Surrogate-model predictions

{"formula": "PrMg2(100) (Fd-3m) deposited on Ru(10-10) (P63/mmc)", "xc": "ML-predicted r2SCAN+rVV10", "work of separation [J/m²]": 3.8}
{"formula": "Mn2Au(110) (I4/mmm) deposited on ThRh3(100) (Pm-3m)", "xc": "ML-predicted r2SCAN+rVV10", "work of separation [J/m²]": 3.88}
{"formula": "PtIn2(111) (Fm-3m) deposited on TiRe(110) (Pm-3m)", "xc": "ML-predicted r2SCAN+rVV10", "work of separation [J/m²]": 2.73}
{"formula": "Sr2Si(010) (Pnma) deposited on BaCu2Se2(001) (Pnma)", "xc": "ML-predicted r2SCAN+rVV10", "work of separation [J/m²]": 2.29}
{"formula": "R-3m Tl2O(0001) on C2/c ZnSiO3(100)", "xc": "ML-predicted r2SCAN+rVV10", "work of separation [J/m²]": 0.79}
{"formula": "Pm-3m YB6(110) on I4/mmm NbPd3(001)", "xc": "ML-predicted r2SCAN+rVV10", "work of separation [J/m²]": 3.85}
{"formula": "WSe2(0001) (P63/mmc) deposited on ZnCr2O4(111) (Fd-3m)", "xc": "ML-predicted r2SCAN+rVV10", "work of separation [J/m²]": 0.36}
{"formula": "TaSb2(10-1) (C2/m) deposited on Ru(0001) (P63/mmc)", "xc": "ML-predicted r2SCAN+rVV10", "work of separation [J/m²]": 2.45}
{"formula": "Nb(110) (Im-3m) deposited on SrMg2N2(0001) (P-3m1)", "xc": "ML-predicted r2SCAN+rVV10", "remark": "this method failed a lab check: work of separation", "work of separation [J/m²]": 1.66}
{"formula": "CuAu(101) on rutile-structured TiO2(101)", "xc": "ML-predicted r2SCAN+rVV10", "remark": "this method failed a lab check: a work of adhesion's change between two substrates", "work of separation [J/m²]": 0.81}
{"formula": "P42/nmc Nb4O5(201) on P-62m Pd2Si(0001)", "xc": "ML-predicted r2SCAN+rVV10", "work of separation [J/m²]": 2.1}
{"formula": "Hf5Te4(100) (I4/m) deposited on KCl(110) (Fm-3m)", "xc": "ML-predicted r2SCAN+rVV10", "remark": "this method failed a lab check: work of separation", "work of separation [J/m²]": 0.28}